# A fitted model's guesses for possibly hypothetical materials (not first-principles results)

1. ZrO₂/MnW interface, interfacial oxygen 2 nm⁻²: ML-DFT (r2SCAN) (remark: a learned potential made the glass; this method failed a lab check) effective work function 4.17 eV
2. ZrO₂/crystalline Zr₃PdN₄ interface, interfacial oxygen 4.5 nm⁻²: ML-DFT (r2SCAN) (remark: a learned potential made the glass; this method failed a lab check) effective work function 4.31 eV
3. crystalline AlV on amorphous ZrO2 with 2 O/nm² between them: ML-DFT (r2SCAN) (remark: a learned potential made the glass; this method failed a lab check) effective work function 3.78 eV
4. largely disordered CaNb on amorphous Al2O3: ML-DFT (r2SCAN) (remark: a learned potential made the glass; this method failed a lab check) effective work function 3.19 eV
5. SiO₂/N₃Mo interface: ML-DFT (r2SCAN) (remark: a learned potential made the glass; this method failed a lab check) effective work function 3.97 eV
6. ZrO₂/TcZr₃ interface: ML-DFT (r2SCAN) (remark: a learned potential made the glass; this method failed a lab check) effective work function 3.71 eV
7. Os3Ti on amorphous Al2O3: ML-DFT (r2SCAN) (remark: a learned potential made the glass; this method failed a lab check) effective work function 4.32 eV
8. Al₂O₃/TaW interface: ML-DFT (r2SCAN) (remark: a learned potential made the glass; this method failed a lab check) effective work function 3.93 eV